Surrogate-model predictions

wurtzite BeO, H at an interstitial site and one La atom in place of a host Be atom on neighbouring sites by ML-HSE06 (remark: shallow levels aren't counted) -> +2/0 level, VBM-referenced 4.6 eV
zinc-blende InP, substitutional Ti on the In site and the Mn_i defect on neighbouring sites by estimated HSE06 (remark: shallow levels aren't counted) -> transition level above valence band (+3/+2) 0.01 eV
4H-SiC, Ge on C's site next to Ti on C's site by ML-HSE06 (remark: shallow levels aren't counted) -> location of ε(+2/+1) above the valence band edge 0.64 eV
crystalline InGaZnO4, with Ga and Zn ordered in rows, Al_In-V_Ga complex by surrogate HSE06 (remark: shallow levels aren't counted) -> thermodynamic charge transition level (0/-2) from the valence band 1.66 eV